Cu9Au2O13 (Cm) by ML-r2SCAN -> energy change from FM to the most stable non-FM ordering -25 meV per magnetic atom
Au2Na4AlO3 (P-1, #2) by ML-r2SCAN -> energy of cohesion 3.82 eV/atom